# A fitted model's guesses (not simulated directly)

crystal, space group, case, functional, remark, result
a-Si₂₆.₇Sn₅.₂Na₂.₈O₆₅.₃, -, -, ML-r2SCAN+rVV10, a learned potential made the glass, elastic modulus (E) 65 GPa
"KₓAg₁₋ₓNbO₃ (x = 0.5)/PbHfO₃, (001) orientation, at the in-plane lattice constant of YLuO₃", -, -, an ML model of a dielectric-dependent hybrid + spin-orbit coupling, this method failed a lab check, barrier height for electrons going from K₀.₅Ag₀.₅NbO₃ to PbHfO₃ 0.99 eV
"MgTe/HgₓMg₁₋ₓTe (x = 0.5625), (001) orientation, at the in-plane lattice constant of ZnS", -, -, ML-HSE06 + spin-orbit coupling, this method failed a lab check, barrier height for electrons going from MgTe to Hg₀.₅₆₂₅Mg₀.₄₃₇₅Te -0.71 eV
orthorhombic Na₃CoH₆, Pnma, -, ML-DD-RSH-CAM with spin-orbit coupling, -, predicted VBM–CBM gap 5.98 eV
1L MoSSe (S side down) in contact with VSe₂, -, -, ML-r2SCAN+rVV10 with HSE06 band edges, this method failed a lab check, n-type SBH 0.77 eV
Mo(110)/NaF(001) (rock salt structure) interface, -, -, ML-r2SCAN+rVV10 with HSE06 band edges, -, n-type SBH 3.29 eV
Cu2GePS4, I-4, -, ML-r2SCAN+rVV10, -, "κL (avg., isotopically pure, 300 K, r2SCAN-BTE) 3.6 W m-1 K-1"
stack with a mixed oxide of gallium (50%) and niobium (50%) between amorphous SiO₂ and amorphous HfO₂ at a coverage of 10.9×10¹⁴ cations/cm², -, -, ML-DFT-r2SCAN, a learned potential made the glass; this method failed a lab check; the HfO2 is largely crystalline, threshold-voltage change (ΔVTH) 0.001 V
BaMg2Ga2N4, Cm, -, ML-DFT-r2SCAN, -, bulk modulus 128 GPa
MgAg(100)/Al₂TiO₅(011) interface, -, -, ML-r2SCAN+rVV10, this method failed a lab check, work of separation 0.96 J/m^2
monoclinic HfO₂, P2₁/c, "oxygen vacancy (Vac_O) diffusion, ion charge: -2, path: the easiest", ML-r2SCAN on a learned potential's paths, -, migration energy barrier 0.81 eV
(011̄2)-oriented rhombohedral SrPb₃Br₈ surface, R3̄m, -, ML-r2SCAN+rVV10, -, E_surf 0.22 J/m^2
amorphous Sb56As25S14Te5, -, -, ML-r2SCAN+rVV10, a learned potential made the glass, energy of formation ΔEf 0.05 eV atom⁻¹
monoclinic La₂MgCu₃, Cm, -, "ML-r2SCAN, quasi-harmonic to first order", -, direction-averaged linear expansion coefficient αL(300 K) computed with the r2SCAN functional 14.9 ×10⁻⁶ K⁻¹
triclinic BaSr₂CaSnSeS₄, P1, -, ML-r2SCAN+rVV10, -, formation energy from the elements -2.02 eV atom⁻¹
amorphous Si52Sr31Al17 oxide, -, -, ML-DFT-r2SCAN, a learned potential made the glass, per-atom formation energy -3.12 eV atom⁻¹
PO(AsO4), P21/c, -, ML-r2SCAN+rVV10, without LO-TO splitting, highest-frequency Γ mode without LO–TO splitting 1193 1/cm
"amorphous germanium-arsenic-selenium (4 at.% Ge, 16 at.% As and 80 at.% Se)", -, -, ML-r2SCAN with HSE06's shift, a learned potential made the glass; this method failed a lab check, predicted optical band gap (Tauc) 1.55 eV
(001)-oriented tetragonal Pd₅AgTe surface, P4/mmm, -, ML-DFT-r2SCAN, -, E_vac − EF 4.87 eV
(0001)-oriented hexagonal Al₂Cl₃Sc surface, P6₃/mmc, -, an ML model of the study of adsorption in HSE06+D4 (starting from r2SCAN's structures), -, E_ads(O) from HSE06+D4 -0.06 eV
cubic Os₃Mg, Pm3̄m, "osmium vacancy (Vac_Os) diffusion, path: the easiest", ML-r2SCAN on a learned potential's paths, -, migration energy barrier 1.89 eV
YTa3N6, Pmc21, -, ML-DFT-r2SCAN, -, formation energy from the elements -1.39 eV atom⁻¹
"amorphous tungsten-silicon-arsenic-sulfur (9 at.% W, 30 at.% Si, 37 at.% As and 24 at.% S)", -, -, ML-r2SCAN+rVV10, a learned potential made the glass, energy of formation ΔEf -0.18 eV atom⁻¹
(221)-oriented orthorhombic Sr₂NiPd₅ surface, Cmcm, -, ML-DFT-r2SCAN, -, E_surf 1.06 J/m^2